Learned estimates of DFT results for possibly hypothetical materials (not simulated directly):

compound; symmetry; functional; result
Tb2V3Cu; R-3m; ML-DFT (r2SCAN); Poisson's ratio (μ) 0.325
BaNi3Sn2; P6/mmm, No. 191; ML-DFT (r2SCAN); imaginary dielectric function ε2 (interband only) at 1.5 eV 14.8